Machine-learning estimates, not calculations

A potassium–tin defect pair (K_i–Sn_Hf) in baddeleyite-type hafnium oxide was studied in ML-estimated hybrid DFT (HSE06), where its binding energy E_b (E_F at the CBM, isolated defects minus complex) equals 0.49 eV.